Machine-learning estimates, not calculations

When the CuAu (110) (P4/mmm)/SrGa2Te4 (010) (Cccm) interface is calculated with estimated r2SCAN+rVV10 (remark: this method failed a lab check: work of separation), the ideal work of separation (W_sep) is 0.79 J m⁻².
We ran estimated r2SCAN+rVV10 on the Hf (0001) (P63/mmc)/CaTe (100) (Fm-3m) interface (remark: this method failed a lab check: work of separation) and found that its ideal work of separation (W_sep) is 1.2 J m⁻².
We ran estimated r2SCAN+rVV10 on P21/c Pt5Se4(001) on Pm-3m RbCaF3(110) (remark: this method failed a lab check: work of separation) and found that its ideal work of separation (W_sep) is 0.62 J m⁻².
We ran estimated r2SCAN+rVV10 on the Co3O4 (110) (Fd-3m)/BiScO3 (010) (Cc) interface and found that its ideal work of separation (W_sep) is 1.84 J m⁻².
We ran estimated r2SCAN+rVV10 on the SnS2 (0001) (P-3m1)/Ca2Pt3O8 (0001) (R-3m) interface and found that its ideal work of separation (W_sep) is 0.56 J m⁻².
We ran estimated r2SCAN+rVV10 on K (110) deposited on WB (112) (α-MoB structure) (remark: this method has passed no lab check, and failed one on pairs that react) and found that its separation work is 1.22 J m⁻².
When the Nb6C5 (11-1) (C2/m)/W2B (211) (I4/mcm) interface is calculated with estimated r2SCAN+rVV10, the ideal work of separation (W_sep) is 3.99 J m⁻².
When Cmcm TaB(111) on P-6m2 WC(10-10) is calculated with estimated r2SCAN+rVV10, the ideal work of separation (W_sep) is 4.84 J m⁻².
When the 4H SiC (0001)A/MgB7 (001) (Imma) interface is calculated with estimated r2SCAN+rVV10, the ideal work of separation (W_sep) is 3.53 J m⁻².
When R-3c Cr2O3(0001) on P-4m2 InGaSb2(100) [zincblende (110)] is calculated with estimated r2SCAN+rVV10, the ideal work of separation (W_sep) is 1.14 J m⁻².
We ran estimated r2SCAN+rVV10 on I4/mcm CuAl2(110) on R-3m RbSmS2(0001) (remark: this method failed a lab check: work of separation) and found that its ideal work of separation (W_sep) is 0.28 J m⁻².
We ran estimated r2SCAN+rVV10 on Pm-3m NiAl(110) on Pm-3m HfRu(100) and found that its ideal work of separation (W_sep) is 4.07 J m⁻².
When the Cu3Al (100) (Pmmn)/LuMg (111) (Pm-3m) interface is calculated with estimated r2SCAN+rVV10, the ideal work of separation (W_sep) is 2.54 J m⁻².
When the LaAsTe (001) (Pnma)/As2S3 (010) (P21/c) interface is calculated with estimated r2SCAN+rVV10, the ideal work of separation (W_sep) is 0.46 J m⁻².
We ran estimated r2SCAN+rVV10 on P4/mmm MnPt(101) on Fm-3m NiO(100) (remark: this method failed a lab check: work of separation) and found that its ideal work of separation (W_sep) is 1.62 J m⁻².
When I4/mmm In(101) on Fddd RuGa2(111) is calculated with estimated r2SCAN+rVV10 (remark: this method failed a lab check: work of separation), the ideal work of separation (W_sep) is 1.57 J m⁻².
When the MgAg (110) (Pm-3m)/Na2Se (111) (Fm-3m) interface is calculated with estimated r2SCAN+rVV10 (remark: this method failed a lab check: work of separation), the ideal work of separation (W_sep) is 0.4 J m⁻².
We ran estimated r2SCAN+rVV10 on the TaB2 (10-11) (P6/mmm)/ZrIr3 (100) (Pm-3m) interface and found that its ideal work of separation (W_sep) is 5.17 J m⁻².
When Li (110) deposited on MgTiO3 (0001) (ilmenite structure) is calculated with estimated r2SCAN+rVV10 (remark: this method failed a lab check: a work of adhesion's change between two substrates), the separation work is 1.94 J m⁻².
When the Tm (10-10) (P63/mmc)/CoGa (111) (Pm-3m) interface is calculated with estimated r2SCAN+rVV10, the ideal work of separation (W_sep) is 4.09 J m⁻².
We ran estimated r2SCAN+rVV10 on F-43m CuBr(110) on R-3m Bi2Te3(0001) and found that its ideal work of separation (W_sep) is 0.23 J m⁻².
We ran estimated r2SCAN+rVV10 on Pb (001) deposited on NaTaO3 (001) (orthorhombic perovskite structure) (remark: this method failed a lab check: a work of adhesion's change between two substrates) and found that its separation work is 0.37 J m⁻².
We ran estimated r2SCAN+rVV10 on the Pd (111) (Fm-3m)/CuPN2 (110) (I-42d) interface (remark: this method failed a lab check: work of separation) and found that its ideal work of separation (W_sep) is 2.41 J m⁻².
We ran estimated r2SCAN+rVV10 on the Zr5Al3C (10-10) (P63/mcm)/RhTe (10-10) (P63/mmc) interface and found that its ideal work of separation (W_sep) is 2.85 J m⁻².
When the GaAs (100) (F-43m)/NaInSe2 (10-14) (R-3m) interface is calculated with estimated r2SCAN+rVV10, the ideal work of separation (W_sep) is 0.72 J m⁻².
We ran estimated r2SCAN+rVV10 on the AuSn4 (010) (Ccce)/Ta2C (0001) (P-3m1) interface and found that its ideal work of separation (W_sep) is 3.17 J m⁻².
We ran estimated r2SCAN+rVV10 on the Na (110) (Im-3m)/TiSi2 (001) (Cmcm) interface and found that its ideal work of separation (W_sep) is 1.06 J m⁻².
We ran estimated r2SCAN+rVV10 on the Zr (10-10) (P63/mmc)/BaTe2 (112) (I4/mcm) interface (remark: this method failed a lab check: work of separation) and found that its ideal work of separation (W_sep) is 2.05 J m⁻².
We ran estimated r2SCAN+rVV10 on the LaSF (001) (P4/nmm)/NaBiO3 (0001) (R-3) interface and found that its ideal work of separation (W_sep) is 0.24 J m⁻².
When Pm-3m BaMoO3(110) on Fm-3m SrF2(110) is calculated with estimated r2SCAN+rVV10 (remark: this method failed a lab check: work of separation), the ideal work of separation (W_sep) is 0.87 J m⁻².
We ran estimated r2SCAN+rVV10 on the Au (110) (Fm-3m)/SrPd2 (111) (Fd-3m) interface and found that its ideal work of separation (W_sep) is 2.38 J m⁻².
We ran estimated r2SCAN+rVV10 on P63/mmc Pm(0001) on P6/mmm LaZn5(10-10) and found that its ideal work of separation (W_sep) is 2.59 J m⁻².